Machine-learning estimates (not simulated directly):

ThPd3Ce2 (P6/mmm), neutral vacant Pd site (Vac(Pd)), μ_Pd at the Pd-rich limit / ML-PBEsol / ΔEf 2.12 eV
amorphous Se-Sb-As (19 at.% Sb and 6 at.% As, balance Se) / ML-r2SCAN (remark: a learned potential made the glass) / ε(0) 17.2
AgCr2Te4 (Fd-3m) / ML-PBEsol / electrical resistivity at 300 K 67 μΩ·cm
K5HgPBr2O6 (P-421m) / ML-HSE06 / estimated bandgap 3.52 eV
Sn2GeSiO8 (I-4), Se interstitial defect (Se(i)) / an ML model of the study of a defect (r²SCAN, against HSE06's band edges) (remark: further charges may be stable) / formation energy of the defect with the Fermi level at mid-gap, under growth conditions that favour it 3.28 eV
amorphous Si82Bi18 oxide / ML-r²SCAN+rVV10 (remark: a learned potential made the glass) / material density 3.39 g/cm³
Sr2InSbO6 (C2/m), neutral Sb vacancy, Sb-rich / ML-r2SCAN / ΔEf 11.74 eV
Ta5B6 on c-BN(110) / ML-r2SCAN / specific interface energy γi 4.33 J/m2
SrMg2O2 (P-3m1), (10-10) surface / ML-r2SCAN / specific surface energy 0.66 J/m2
Fd-3m ZrMo2(111) on P4/nmm LaSF(001) / ML-r²SCAN+rVV10 with HSE06 band edges (remark: this method failed a lab check) / ΦBn -0.20 eV
Pd in Ta at 450 K / ML-r2SCAN / GB segregation free energy -0.56 eV
Ag3Hg3Te2Se3 (I41/a) / ML-r2SCAN / bare plasma frequency ωpl 2.19 eV
F-43m GaAs(110) on top of I41/a CaMoO4(001) / ML-r²SCAN+rVV10 (remark: this method failed a lab check) / work of separation W_sep 0.40 J/m2
(20-1)-oriented SrPb2O2Br2 surface (C2/m) / ML-PBEsol / IP 5.83 eV
FrUI6 (R-3) / ML-r²SCAN+U / estimated bandgap 1.24 eV
1L-SnSe2/Ga(010) / ML-r²SCAN+rVV10 / unrelaxed work of adhesion 4.60 J/m2